According to ML-r2SCAN+rVV10 with HSE06 band edges, cubic Na₃OCl(100) with a cubic Pt(100) overlayer (remark: this method failed a lab check) has an electron barrier of 1.04 eV.
At the ML-r2SCAN+rVV10 with HSE06 band edges level, tetragonal HgI₂(001) with a W(111) (Im3̄m) overlayer (remark: this method failed a lab check) shows an electron barrier of 0.10 eV.
At the ML-r2SCAN+rVV10 with HSE06 band edges level, triclinic HfZrO₄(101) [baddeleyite (-101)] with a tetragonal MoSi₂(001) overlayer (remark: this method failed a lab check) shows an electron barrier of 1.31 eV.
According to ML-r2SCAN+rVV10 with HSE06 band edges, Fm-3m TiN(100) on P63/mmc InGaO3(11-20) (remark: this method failed a lab check) has an electron barrier of -0.15 eV.
At the ML-r2SCAN+rVV10 with HSE06 band edges level, Im-3m Cr(100) on R-3m B6P(10-11) (remark: this method failed a lab check) shows an electron barrier of 1.31 eV.
At the ML-r2SCAN+rVV10 with HSE06 band edges level, C2/m TaAs2(20-1) on I-42d ZnSnAs2(101), fit 2 (remark: this method failed a lab check) shows an electron barrier of 0.36 eV.
At the ML-r2SCAN+rVV10 with HSE06 band edges level, cubic BP(100) with a hexagonal Ta₂AlC(0001) overlayer (remark: this method failed a lab check) shows an electron barrier of 0.98 eV.
According to ML-r2SCAN+rVV10 with HSE06 band edges, orthorhombic Sb₂S₃(100) with a hexagonal LiPd(0001) overlayer (remark: this method failed a lab check) has an electron barrier of 0.58 eV.
At the ML-r2SCAN+rVV10 with HSE06 band edges level, monoclinic Ba₂TiO₄(101̄) with a hexagonal Cr₂AlC(0001) overlayer (remark: this method failed a lab check) shows an electron barrier of 1.73 eV.
According to ML-r2SCAN+rVV10 with HSE06 band edges, orthorhombic CdP₂(110) with a cubic CoSi(100) overlayer (remark: this method failed a lab check) has an electron barrier of 1.20 eV.
At the ML-r2SCAN+rVV10 with HSE06 band edges level, monoclinic Nb₂O₅(100) with a hexagonal Ti₂AlC(0001) overlayer (remark: this method failed a lab check) shows an electron barrier of 0.35 eV.
According to ML-r2SCAN+rVV10 with HSE06 band edges, cubic ScPdSb(110) with a hexagonal Tb(0001) overlayer (remark: this method failed a lab check; 4f levels left out) has an electron barrier of 0.42 eV.
At the ML-r2SCAN+rVV10 with HSE06 band edges level, tetragonal InGaP₂(100) [zincblende (110)] with a cubic MgCu₂(110) overlayer (remark: this method failed a lab check) shows an electron barrier of 0.91 eV.
According to ML-r2SCAN+rVV10 with HSE06 band edges, rhombohedral B₆O(0001) with a cubic AcH₂(110) overlayer (remark: this method failed a lab check) has an electron barrier of 0.17 eV.
At the ML-r2SCAN+rVV10 with HSE06 band edges level, TiO₂(100) (P4₂/mnm) with a hexagonal Tm(0001) overlayer (remark: this method failed a lab check; 4f levels left out) shows an electron barrier of 0.44 eV.
At the ML-r2SCAN+rVV10 with HSE06 band edges level, cubic K₂PtCl₆(100) with a hexagonal Cr₂AlC(0001) overlayer (remark: this method failed a lab check) shows an electron barrier of 0.84 eV.
At the ML-r2SCAN+rVV10 with HSE06 band edges level, cubic C(110) with a tetragonal Fe₂B(001) overlayer (remark: this method failed a lab check) shows an electron barrier of 4.21 eV.
According to ML-r2SCAN+rVV10 with HSE06 band edges, P63/mmc Dy(10-10) on P6/mmm Li3N(10-10) (remark: this method failed a lab check; 4f levels left out) has an electron barrier of 0.00 eV.
According to ML-r2SCAN+rVV10 with HSE06 band edges, tetragonal PbClF(001) with a cubic Ag(111) overlayer (remark: this method failed a lab check) has an electron barrier of 0.51 eV.
At the ML-r2SCAN+rVV10 with HSE06 band edges level, I4/mmm In(101) on I-42m Cu2CdGeTe4(001) (remark: this method failed a lab check) shows an electron barrier of 0.07 eV.
At the ML-r2SCAN+rVV10 with HSE06 band edges level, trigonal Cs₂PtC₂(101̄0) with a cubic MgAu(100) overlayer (remark: this method failed a lab check) shows an electron barrier of 1.52 eV.
At the ML-r2SCAN+rVV10 with HSE06 band edges level, I4/mmm NbGa3(001) on I-43d Th3P4(100) (remark: this method failed a lab check) shows an electron barrier of -0.16 eV.
At the ML-r2SCAN+rVV10 with HSE06 band edges level, orthorhombic In₄Te₃(010) with a cubic Y₂C₃(100) overlayer (remark: this method failed a lab check) shows an electron barrier of 0.05 eV.
At the ML-r2SCAN+rVV10 with HSE06 band edges level, cubic Mg₂Si(110) with a hexagonal TaB₂(101̄2) overlayer (remark: this method failed a lab check) shows an electron barrier of 0.11 eV.